lanthanum lutetium oxide/strontium stannate heterojunction on a (001) PrScO<sub>3</sub> substrate by an ML model of a dielectric-dependent hybrid + SOC (remark: this method failed a lab check) => electron barrier from the first layer into the second -3.4 eV
ScAg2Ru (P4/mmm), (221) surface by ML-DFT (r2SCAN) => work function 4.0 eV
beryllium oxide (11-20) covered by hexagonal carbon (0001) by ML-r²SCAN+rVV10 (remark: this method failed a lab check) => work of separation 0.3 J/m²
SrCaP<sub>2</sub>O<sub>7</sub> (No. 2), N<sub>O</sub> by ML-hybrid DFT (HSE06) (remark: further charges may be stable) => transition level above valence band (0/-1) 2.3 eV
Cd<sub>0.3125</sub>Zn<sub>0.6875</sub>Se/Zn<sub>0.75</sub>Mg<sub>0.25</sub>S<sub>0.5</sub>Se<sub>0.5</sub> heterojunction on a (110) MgS<sub>0.6875</sub>Se<sub>0.3125</sub> substrate by ML-HSE06 + SOC (remark: this method failed a lab check) => electron barrier from the first layer into the second 0.3 eV
Bi3AsP2O12 (R3) by ML-r²SCAN, quasi-harmonic to first order => mean linear thermal expansion at 300 K by r2SCAN 8 10⁻⁶/K
CsAlWSr2N5 (P3) by ML-r²SCAN+rVV10 => bulk modulus 63 GPa
SiAs<sub>2</sub>Se<sub>7</sub> (No. 13) by ML-r²SCAN and r²SCAN+rVV10 => electronic permittivity 6.4
Ti<sub>2</sub>GaC (10-10)/gallium phosphide (110) interface by ML-r²SCAN+rVV10 with HSE06 band edges (remark: this method failed a lab check) => electron barrier 1.1 eV
Ag<sub>4</sub>Au<sub>3</sub>Cd<sub>4</sub> (No. 71) by ML-DFT (r2SCAN) => estimated band gap 0.0 eV
amorphous SiO<sub>2</sub>/HfO<sub>2</sub> with a mixed-oxide dipole layer (75% Ti, 25% La) by ML-DFT (r2SCAN) (remark: a learned potential made the glass; this method failed a lab check; the HfO2 is largely crystalline) => threshold shift -0.22 V
In<sub>0.25</sub>Ga<sub>0.75</sub>As<sub>0.3125</sub>P<sub>0.6875</sub>/aluminum phosphide heterojunction on a (001) Al<sub>0.8125</sub>Ga<sub>0.1875</sub>As substrate by ML-HSE06 + SOC (remark: this method failed a lab check) => hole barrier from the first layer into the second 0.6 eV